Estimates, from a fitted model

Columns: ML-estimated highest optical phonon frequency [cm⁻¹]; ML-estimated thermal conductivity [W/(m K)]; ML-estimated shear modulus [GPa]
Sr$_{0.5}$Ba$_{0.5}$Ga$_2$Te$_4$ | 247 0.70 15.2
MnAg$_2$GeS$_4$ | 395 0.64 17.4
S3ScSm | 359 1.54 38.1
Ce5Cd4 | 131 7.4 18.0
Cs5Mg4H13 | 1192 2.22 13.3
TeS$_2$ | 376 1.79 11.8
MgGeP$_2$ | 404 21.5 32.9
TmI$_2$ | 164 3.93 10.9
In$_{0.57}$Ga$_{0.43}$As | 253 8.4 34.3
In0.4851Ga0.0539Nb3Te4 | 276 1.50 34.8
TaB$_{12}$ | 1107 46.0 198
K$_2$La$_2$Ti$_{2.3}$Zr$_{0.7}$O$_{10}$ | 846 1.65 60
K$_2$RbSc$_{0.99}$Cr$_{0.01}$F$_6$ | 520 1.57 19.2
V2Pt4O9 | 840 11.4 45.0
Hf$_{0.01}$Zr$_{0.99}$SiO$_4$ | 1005 12.1 106
BeGeP2 | 602 56 67
BaWS4 | 489 1.51 11.3
ErSn3I9 | 151 0.416 7.8
La$_{0.73}$Pr$_{0.27}$Ga$_2$ | 243 11.1 49.8
SmZnPN | 540 3.70 60
Cs3FeS3 | 389 0.71 8.2
CuPd2S4 | 392 4.27 25.3
InSeF$_7$ | 703 1.14 9.9
DyMgTeAsSe$_4$ | 281 0.80 18.8
AuCO | 1768 3.07 16.3
CsDyO$_2$ | 470 2.01 45.7
Na$_6$WN$_4$ | 829 3.31 26.4
MgMn$_2$As$_2$ | 278 4.48 33.4
HoVSe$_3$ | 264 1.36 35.1
Mg$_4$ZrN$_4$ | 719 4.83 84
AgCl$_6$Rb$_2$Sc | 331 0.61 11.9
Ag$_{1.9}$Li$_{0.1}$TeS$_3$ | 393 0.489 10.2